These calculated values have been blurred a little, so none is exact

## m-HfO2, complex of a single O interstitial and the W_Hf substitutional defect at nearest-neighbour separation
approximate HSE06 results
remark: W_Hf–O_i(+2) is lower with its parts further apart
+3/+2 level, VBM-referenced: 0.03 eV

## SiGe, ordered as zinc blende (the real alloy is random), substitutional As on the Si sublattice paired with substitutional Sb on the Si sublattice
approximate HSE06 results
binding energy in the neutral charge state: -0.57 eV

## silicon, Zn at a site normally held by Si and Zn at a site normally held by Si on neighbouring sites
approximate HSE06 results
ε(-1/-2) referenced to the valence band edge: 1.13 eV

## cubic Y2O3 (Ia-3), F substituting for O paired with an O vacancy
approximate HSE06 results
remark: at or just beyond a band edge in HSE06
-2/-3 level relative to the VBM: 5.26 eV